Machine-learning estimates, not calculations

Formula & Method & Remark & Work of separation [J/m²] \\
\hline
P-3m1 Ti2O(0001) on I-43m Pd16S7(110) & ML-predicted r2SCAN+rVV10 & - & 4.76 \\
P63/mmc Ti2GaC(0001) on Cmcm ScSi(010) & ML-predicted r2SCAN+rVV10 & - & 2.86 \\
cubic HfB$_{12}$(111)/orthorhombic Ag$_3$Sn(100) interface & ML-predicted r2SCAN+rVV10 & - & 2.15 \\
face-centered cubic Pb(100)/L12 ThRh$_3$(111) interface & ML-predicted r2SCAN+rVV10 & - & 2.59 \\
Au(001) on top of baryte-type BaSO$_4$(100) & ML-predicted r2SCAN+rVV10 & this method failed a lab check: a work of adhesion's change between two substrates & 0.43 \\
cubic YSb(100)/orthorhombic YGe(001) interface & ML-predicted r2SCAN+rVV10 & - & 1.07 \\
I4/m Nb4N5(001) on I4/mmm Sr4As2O(001) & ML-predicted r2SCAN+rVV10 & this method failed a lab check: work of separation & 1.49 \\
AgMg(110) on top of TiO$_2$(110) (brookite type) & ML-predicted r2SCAN+rVV10 & this method failed a lab check: a work of adhesion's change between two substrates & 1.32 \\
monoclinic CoGe(110)/cubic CoAl(110) interface & ML-predicted r2SCAN+rVV10 & - & 3.75 \\
orthorhombic ZrGe$_2$(021)/tetragonal PdHg(110) interface & ML-predicted r2SCAN+rVV10 & - & 1.87 \\
NiAl(110) on top of Ti-ended 211 MAX-type Ti$_2$AlN(0001) & ML-predicted r2SCAN+rVV10 & this method has passed no lab check, and failed one on pairs that react & 4.55 \\
anti-ThCr2Si2-type Gd$_2$BiO$_2$(103)/face-centered cubic Au(100) interface & ML-predicted r2SCAN+rVV10 & - & 1.45 \\